Predictions of a model fitted to DFT for possibly hypothetical materials

We ran ML-GGA-PBEsol on tetragonal LaNd₈Pd₈Pb₃ (space group P4/mbm, no. 127) (remark: 4f levels left out) and found that its predicted band gap is 0.00 eV.